These calculated values have been blurred a little, so none is exact

Calculations on substitutional Al on the Zr site and substitutional La on the Zr site on neighbouring sites in HfZrO4 in Pc (an ordered alloy) with approximate HSE06 (remark: the host may rearrange around Al_Zr–La_Zr(0)) yield a location of ε(0/-2) above the valence band edge of 1.28 eV.